Approximate values from a learned model for materials that may not exist (not first-principles results):

Within ML-r2SCAN+rVV10 with HSE06 band edges, a Bi2O3 (010)/RbNdS2 (0001) stack (remark: 4f levels left out) is found to have a conduction-band offset (film minus the substrate) of -1.56 eV.
Pbca PdSe2(001) on R-3m RbTmS2(10-14) was studied in ML-r2SCAN+rVV10 with HSE06 band edges (remark: 4f levels left out), where its conduction-band offset (film minus the substrate) equals -2.06 eV.
a K2Se (111)/BaSnO3 (100) stack was studied in ML-r2SCAN+rVV10 with HSE06 band edges, where its conduction-band offset (film minus the substrate) equals 1.63 eV.
Within ML-r2SCAN+rVV10 with HSE06 band edges, a KNbO3 (100)/SrO (100) stack is found to have a conduction-band offset (film minus the substrate) of -2.64 eV.
a Ba2NF (0001)/Ag2BaSnSe4 (100) stack, coincidence cell 2 was studied in ML-r2SCAN+rVV10 with HSE06 band edges, where its conduction-band offset (film minus the substrate) equals 0.96 eV.
a CdCl2 (0001)/ZnO (10-10) stack was studied in ML-r2SCAN+rVV10 with HSE06 band edges, where its conduction-band offset (film minus the substrate) equals 0.15 eV.
a RbTbS2 (10-14)/Li2AgSb (110) stack was studied in ML-r2SCAN+rVV10 with HSE06 band edges (remark: 4f levels left out), where its conduction-band offset (film minus the substrate) equals -0.37 eV.
Within ML-r2SCAN+rVV10 with HSE06 band edges, a tetragonal BaTiO3 (100)/MgGeAs2 (100) stack is found to have a conduction-band offset (film minus the substrate) of -0.95 eV.
Within ML-r2SCAN+rVV10 with HSE06 band edges, a KBr (100)/Sb2S3 (101) stack is found to have a conduction-band offset (film minus the substrate) of 2.87 eV.
Within ML-r2SCAN+rVV10 with HSE06 band edges, a hexagonal Si3N4 (10-10)/KLaO2 (0001) stack is found to have a conduction-band offset (film minus the substrate) of -0.72 eV.
Within ML-r2SCAN+rVV10 with HSE06 band edges, a NiCl2 (0001)/InGaN2 (110) [wurtzite (10-10)] stack is found to have a conduction-band offset (film minus the substrate) of 0.35 eV.
Within ML-r2SCAN+rVV10 with HSE06 band edges, a LaCuOSe (102)/BAs (110) stack, coincidence cell 3 is found to have a conduction-band offset (film minus the substrate) of 0.63 eV.
Within ML-r2SCAN+rVV10 with HSE06 band edges, a HfO2 (010) (Pbca)/B6As (10-11) stack is found to have a conduction-band offset (film minus the substrate) of -0.17 eV.
a WS2 (0001)/NaRhO2 (0001) stack was studied in ML-r2SCAN+rVV10 with HSE06 band edges, where its conduction-band offset (film minus the substrate) equals -1.74 eV.
a LaOCl (001)/Sr3V2O8 (01-12) stack was studied in ML-r2SCAN+rVV10 with HSE06 band edges, where its conduction-band offset (film minus the substrate) equals 0.44 eV.
a MgO (100)/HgTa2O6 (100) (P4_2/mnm) stack was studied in ML-r2SCAN+rVV10 with HSE06 band edges, where its conduction-band offset (film minus the substrate) equals 3.96 eV.
Fm-3m BaS(100) on P63mc CdSe(10-10) was studied in ML-r2SCAN+rVV10 with HSE06 band edges, where its conduction-band offset (film minus the substrate) equals 1.13 eV.
a CuBS2 (110)/CaMg2N2 (0001) stack was studied in ML-r2SCAN+rVV10 with HSE06 band edges, where its conduction-band offset (film minus the substrate) equals -1.99 eV.
Within ML-r2SCAN+rVV10 with HSE06 band edges, a LaOF (001)/Gd2O3 (110) stack (remark: 4f levels left out) is found to have a conduction-band offset (film minus the substrate) of 1.22 eV.
a SnSe2 (0001)/Si (110) stack, coincidence cell 3 was studied in ML-r2SCAN+rVV10 with HSE06 band edges, where its conduction-band offset (film minus the substrate) equals -0.08 eV.
Within ML-r2SCAN+rVV10 with HSE06 band edges, F-43m LiZnP(110) on P42/mnm GeO2(100) is found to have a conduction-band offset (film minus the substrate) of 1.59 eV.
Within ML-r2SCAN+rVV10 with HSE06 band edges, Fm-3m Xe(100) on P42/mnm ZnF2(100) is found to have a conduction-band offset (film minus the substrate) of 3.12 eV.
Within ML-r2SCAN+rVV10 with HSE06 band edges, a TlBiTe2 (0001)/LuVO4 (100) stack is found to have a conduction-band offset (film minus the substrate) of -0.18 eV.
Within ML-r2SCAN+rVV10 with HSE06 band edges, a cubic PbTiO3 (110)/OsAs2 (001) stack, coincidence cell 2 is found to have a conduction-band offset (film minus the substrate) of -0.35 eV.
Within ML-r2SCAN+rVV10 with HSE06 band edges, a Li2ZrF6 (10-10)/TaON (11-1) stack is found to have a conduction-band offset (film minus the substrate) of 1.90 eV.
a TiCoSb (100)/AlGaAs2 (100) [zincblende (110)] stack was studied in ML-r2SCAN+rVV10 with HSE06 band edges, where its conduction-band offset (film minus the substrate) equals -0.32 eV.
a PbS (110)/MgAl2Se4 (0001) stack was studied in ML-r2SCAN+rVV10 with HSE06 band edges, where its conduction-band offset (film minus the substrate) equals -0.62 eV.
Within ML-r2SCAN+rVV10 with HSE06 band edges, Fm-3m SrTe(100) on Cmcm Sr2Ta2O7(010) is found to have a conduction-band offset (film minus the substrate) of 1.21 eV.
F-43m BP(111)B on Fd-3m Ge(111) was studied in ML-r2SCAN+rVV10 with HSE06 band edges, where its conduction-band offset (film minus the substrate) equals 0.57 eV.
a hexagonal CdSe (10-10)/MoSe2 (0001) stack was studied in ML-r2SCAN+rVV10 with HSE06 band edges, where its conduction-band offset (film minus the substrate) equals -0.59 eV.
Within ML-r2SCAN+rVV10 with HSE06 band edges, a LiCl (100)/AlNbO4 (110) stack is found to have a conduction-band offset (film minus the substrate) of 2.97 eV.
a MoO3 (100)/InP (110) stack was studied in ML-r2SCAN+rVV10 with HSE06 band edges, where its conduction-band offset (film minus the substrate) equals -0.69 eV.